## BY3Sc4O12 (Pm)
ML-r²SCAN results
n: 2.0

## V₇Pb₄CuO₂₈ (#1)
ML-r²SCAN results
energy gain of the FM state over the most stable alternative spin configuration: -2 meV per magnetic atom